A fitted model's guesses for possibly hypothetical materials

At the ML-r2SCAN level, monoclinic Hg2 Li2 O6 Te1 (C2/m, No. 12) (at 300 K) shows a phonon thermal conductivity of the isotopically pure crystal of 3 W m-1 K-1.
At the ML-r2SCAN with HSE06's shift level, amorphous SiAlBLaO$_x$ (Si:Al:B:La = 47:20:19:14) (remark: a learned potential made the glass; this method failed a lab check) shows a predicted optical band gap E$_g$ from the Tauc plot of 6.7 eV.
At the ML-r2SCAN on a learned potential's paths level, B migration by the interstitial mechanism in NdIr2B2 (I4/mmm) (path: the easiest) shows an activation barrier for hopping of 1.5 eV.
According to ML-DD-RSH-CAM, a Mg dopant on a Ga site (Mg$_{\mathrm{Ga}}$) in tetragonal Ag1 Ga1 Se4 Si1 (I$\bar{4}$, No. 82) (remark: further charges may be stable) has a (+1/0) CTL above the VBM of 0.2 eV.